To the reader: each result here is what a machine-learned model estimates the named functional would give, not a calculation or measurement. Some random noise has been added.

Next is a film of Al(111) on C49-type HfSi2(111) with 5.3 nitrogen atoms per square nanometre at the interface (remark: not checked against measurements), where surrogate r2SCAN puts the relaxed separation work (lower of the values for leaving the impurity on the film or on the substrate) at 1.2 J m⁻².
Our surrogate r2SCAN estimate of the work of separation (relaxed separated slabs minus the joined interface, per unit area, with the impurity on its preferred side) for Be(0001) on B-terminated aluminium diboride-type NbB2(0001) with 1.7e14 phosphorus atoms per square centimetre between them (remark: not checked against measurements) is 0.74 J m⁻².
For the relaxed separation work (lower of the values for leaving the impurity on the film or on the substrate) for the Pd(111)/A-type sesquioxide-type La2O3(0001) stack with 1.1e15 sulfur atoms per square centimetre between the layers (remark: not checked against measurements), the surrogate r2SCAN value is 0.3 J m⁻².
Checked the surrogate r2SCAN relaxed work of adhesion for a layer of Os(0001) on a substrate of fluorite-type CaF2(111) with a sheet density of 1.0e15 silicon atoms per cm² sandwiched between them (remark: not checked against measurements) and got 0.3 J m⁻².
With exchange and correlation described by surrogate r2SCAN, the work of separation (relaxed separated slabs minus the joined interface, per unit area, with the impurity on its preferred side) for the Pd(111)/In2O3(11-20) (corundum type) interface with sulfur at 1/4 monolayer coverage (remark: not checked against measurements) is about 0.4 J m⁻².
As for the Ir(001)/Fe2P-type Pd2Si(0001) interface with zirconium at 0.80 monolayer coverage (remark: not checked against measurements), the interfacial work of separation with surrogate r2SCAN comes out at 3.6 J m⁻².
In surrogate r²SCAN+rVV10, the relaxed separation work associated with Fe2P-type Pd2Si(11-21) coated with Pt(001), with 0.29 ML of silicon at the boundary (remark: this method has passed no lab check, and failed one on pairs that react) is about 3.2 J m⁻².
For an interface holding boron at 0.38 monolayer coverage between Ag(111) and TaN(001) (rock salt type) (remark: this method has passed no lab check, and failed one on pairs that react), we find the surrogate r²SCAN+rVV10 relaxed work of separation (cost per unit area of detaching the film, with the impurity on the more favourable face) to be about 2.4 J m⁻².
According to surrogate r²SCAN+rVV10, the work of separation for the Cr(110)/lithium niobate-type LiTaO3(10-10) interface after the addition of sulfur at 9.2 atoms per nm² (remark: this method failed a lab check: a work of adhesion's change between two substrates) equals 0.6 J m⁻².
